Approximate values from a learned model for known or invented materials.

We ran ML-r2SCAN+rVV10 on CuMnCo2S4 in No. 14 and found that its shear modulus is 24.1 GPa.
When Ca3Au on top of CdZnTe2(001) is calculated with ML-r2SCAN, the interface energy is -2.29 J m-2.
We ran ML-r2SCAN+rVV10 on Pd(001) bonded to MgF2(110) (rutile type) (remark: this method failed a lab check) and found that its W_sep is 0.64 J m-2.
When W(110) on Pd-ended PdCoO2(0001) (delafossite structure) is calculated with ML-r2SCAN+rVV10 (remark: this method failed a lab check), the W_sep is 5.86 J m-2.
We ran ML-r2SCAN on Ti2CaAl3 in No. 166 and found that its shear modulus is 67 GPa.
When GaBi3As4 in P-43m is calculated with ML-r2SCAN+rVV10, the bulk modulus is 45.2 GPa.
We ran ML-r2SCAN+rVV10 with HSE06 band edges on the I4/mmm SrO2(001)/P2_1/c SrNb2O6(011) interface and found that its Ev(SrO2) - Ev(SrNb2O6) is 0.68 eV.
We ran ML-r2SCAN with HSE06 band edges on Be_B in MgB2C2 in No. 64 (defect formation energy minimized over growth conditions) (remark: further charges may be stable) and found that its formation energy (EF = Eg/2) is 2.27 eV.